Surrogate-model predictions

ML-predicted r2SCAN+rVV10 run on SrGa₄(112)/HfRu(110) finished: work per unit area to separate the interface into two free surfaces = 2.68 J/m^2
ML-predicted r2SCAN+rVV10 run on Ti₂GaC(0001)/MgF₂(101) (remark: this method failed a lab check: work of separation) finished: work per unit area to separate the interface into two free surfaces = 1.5 J/m^2